Machine-learning estimates, not calculations

Compound	Method	Remark	Ideal work of separation [J/m²]
tetragonal Zr$_{2}$Ni(101)/rhombohedral PtCoO$_{2}$(01$\bar{1}$2) stack	ML-estimated r2SCAN+rVV10	-	4.2
Pnma CsPbBr3(010) on P4/nmm PbClF(001)	ML-estimated r2SCAN+rVV10	-	0.3
cubic indium antimonide (110)/rhombohedral TiNb$_{3}$O$_{6}$(10$\bar{1}$1) stack	ML-estimated r2SCAN+rVV10	-	0.5
cubic LaRu$_{2}$(110)/cubic MgPd(110) stack	ML-estimated r2SCAN+rVV10	-	2.6
monoclinic niobium ditelluride (20$\bar{1}$)/tetragonal titanium trialuminide (101) stack	ML-estimated r2SCAN+rVV10	-	1.4
orthorhombic hafnium monosilicide (110)/hexagonal rhenium(10$\bar{1}$1) stack	ML-estimated r2SCAN+rVV10	-	4.5
trigonal platinum ditelluride (0001)/tetragonal cadmium diarsenide (100) stack	ML-estimated r2SCAN+rVV10	this method failed a lab check: work of separation	0.5
cerium(111) on PtCoO$_{2}$(01$\bar{1}$2)	ML-estimated r2SCAN+rVV10	this method has passed no lab check, and failed one on pairs that react	3.6